Task: estimate the ML-r2SCAN+rVV10 with HSE06 band edges result for P-3m1 PtS2(0001) on Pnnm FeSe2(010).
Answer: valence offset (film less substrate) -0.10 eV

Task: estimate the ML-r2SCAN+rVV10 result for the ML indium monoselenide/vanadium ditelluride interface.
Answer: unrelaxed work of separation 0.25 J/m²

Task: estimate the ML-hybrid DFT (HSE06) result for Ca3Cu2Al2P4 (space group P-3m1).
Answer: estimated band gap 0.21 eV

Task: estimate the ML-DFT (r2SCAN) result for Hf5Zn4Ru15 (space group Immm).
Answer: plasma frequency 2.90 eV

Task: estimate the ML-DFT (r2SCAN) result for the (O_Ca + Ca_O) defect complex in CaCuO2 (space group P21/m) (charge: 0).
Answer: energy to exchange two nearby atoms 6.94 eV

Q: What does ML-r2SCAN+U give for the GePtO3 (01-12) surface (space group R-3) (from the bulk band edges)?
A: The ionization potential is 5.72 eV.

Task: estimate the ML-r2SCAN+rVV10 result for O and Se on each other's sites in Tb2Ge2W3SeO15 (space group P-1) (charge: 0).
Answer: energy to exchange two nearby atoms 3.01 eV

Q: What does ML-RPBE give for the (100) surface of Be3Pd5LaPb (space group C2/m)?
A: The adsorption energy of H by RPBE is -0.30 eV.

Q: What does ML-DFT (r2SCAN) give for YCoIr2Zn4 (space group R-3m)?
A: The plasma frequency is 3.30 eV.

Q: What does ML-DFT (r2SCAN) give for a neutral Mg vacancy in MgCo2Ge2 (space group I4/mmm) (Mg-rich)?
A: The formation energy is 1.62 eV.

Q: What does ML-DFT (r2SCAN) give for CuRhV (space group P-62m)?
A: The estimated band gap is 0.00 eV.

Task: estimate the ML-DFT (r2SCAN) result for a-Sn32Ge40As28 (remark: a learned potential made the glass).
Answer: static dielectric constant 28.4

Q: What does ML-r2SCAN+U give for Rb2PtF6 (space group P63mc)?
A: The hole mass is 17.2 m_e.

Task: estimate the ML-DFT (r2SCAN) result for Nb6NiIn (space group Pm-3).
Answer: bulk modulus 173 GPa

Task: estimate the ML-DFT (r2SCAN) result for the Pt3CoAl (10-17) surface (space group R-3m).
Answer: work function 5.05 eV

Q: What does ML-rev-vdW-DF2 give for PbTeS2 (space group P-3)?
A: The formation energy is -0.23 eV/atom.